Machine-learned estimates follow: all values approximate what the named method would give, and none is a calculation or measurement. Some random noise has been added.

Note on the thallium(0001)/PtCoO₂(11-20) interface after the addition of 4.6e14 atoms/cm² of boron (remark: not checked against measurements): relaxed work of separation (cost per unit area of detaching the film, with the impurity on the more favourable face) with estimated r2SCAN is 0.5 J m-2.
This section concerns titanium nitride (001)/tantalum hemicarbide (01-11) with 5.7e14 atoms/cm² of carbon between film and substrate (remark: this method has passed no lab check, and failed one on pairs that react), whose work of adhesion (energy per area to part the interface into relaxed surfaces, leaving the impurity where the energy is lower) in estimated r2SCAN+rVV10 is 1.83 J m-2.
Density functional theory with estimated r2SCAN+rVV10 puts the relaxed work of adhesion for palladium(001) on cadmium fluoride (111) with chlorine impurities at 4.0e14 cm⁻² between them (remark: this method failed a lab check: a work of adhesion's change between two substrates) at 0.5 J m-2.
For dinickel silicide (210) coated with nickel monoaluminide (110), with 13.7 atoms of chlorine per square nanometre at the boundary (remark: not checked against measurements), the relaxed work of separation (impurity left on the energetically preferred surface) at the estimated r2SCAN level of theory is 0.9 J m-2.
Modelling the interface between antimony(0001) and ditungsten boride (101) containing fluorine at an areal density of 11.8 nm^-2 (remark: not checked against measurements) with estimated r2SCAN, one finds that the relaxed adhesion energy (work per area to split the interface, minimized over which surface keeps the impurity) is 0.02 J m-2.
We consider gold(111) on beryllium oxide (11-20) with carbon at a coverage of 0.93 ML between them (remark: this method failed a lab check: a work of adhesion's change between two substrates), for which the estimated r2SCAN+rVV10 impurity-modified work of separation is 0.5 J m-2.
Property: interfacial work of separation (both surfaces relaxed, impurity retained by the one that binds it more strongly); system: a layer of tin(100) on a substrate of yttrium fluoride (010) with 1.3e15 atoms/cm² of chlorine sandwiched between them (remark: this method failed a lab check: a work of adhesion's change between two substrates); estimated r2SCAN+rVV10 value: 0.3 J m-2.
For the relaxed adhesion energy (work per area to split the interface, minimized over which surface keeps the impurity) of molybdenum(110) on tetragonal zirconia-type zirconia(001) with fluorine at a dose of 6.6e14 cm^-2 where the two meet (remark: this method failed a lab check: a work of adhesion's change between two substrates), estimated r2SCAN+rVV10 yields 2.29 J m-2.
Q: What is the estimated r2SCAN relaxed film-substrate work of separation for palladium(111) on yttrium orthosilicate (001) with an amount of carbon equivalent to 0.13 ML where the two meet (remark: not checked against measurements)? A: about 1.0 J m-2.
The entry for palladium(001) in contact with tetragonal zirconia-type zirconia(101) across an interface containing 8.8 atoms/nm² of chlorine (remark: this method failed a lab check: a work of adhesion's change between two substrates) records the estimated r2SCAN+rVV10 relaxed film-substrate work of separation as 0.48 J m-2.
Turning to the cobalt(0001)/scandium phosphate (100) stack with 2.6e14 manganese atoms per square centimetre between the layers (remark: not checked against measurements), the estimated r2SCAN impurity-modified work of separation amounts to 0.8 J m-2.
The estimated r2SCAN result for the film-substrate work of separation (including relaxation, with the impurity remaining on the surface where it is more stable) of an overlayer of ruthenium aluminide (110) on vanadium carbide (110) with an amount of titanium equivalent to 2/3 ML at the buried interface (remark: not checked against measurements) is 4.3 J m-2.
